Crystal; Space group; Case; Theory; Remark; Result
AlAg2BS4; I-4; Vac_Ag defect; ML-HSE06; further charges may be stable; (0/−) acceptor level below the conduction band 3.03 eV
Gd2Sn2O7(110) (Fd-3m) with a HfGeTe4(010) (Cmc21) overlayer; -; -; ML-r2SCAN+rVV10; -; interfacial dipole shift 0.22 eV
NbB(111) (Cmcm) with a TaN(10-10) (P-6m2) overlayer; -; -; ML-r2SCAN+rVV10; -; V_CPD 1.17 eV
Pb2AlF7; Pnma; -; ML-r2SCAN+rVV10; -; highest zone-center longitudinal optical phonon frequency 679 cm-1
SnGaZnAs3; Imm2; -; ML-GW (G0W0@HSE06); -; predicted direct band gap 0.72 eV
AgCa2BO4; I-42m; at 300 K; ML-r²SCAN; -; κ-weighted median phonon relaxation time 4.11 ps
Cu3Y24PC2N6; Cmmm; -; ML-r²SCAN; -; imaginary dielectric function ε2 (interband only) at 1.5 eV 15.0
ZnLi2KF5; Immm; -; ML-r2SCAN shifted to the HSE06 gap; -; predicted absorption onset relative to the band gap 1.156 eV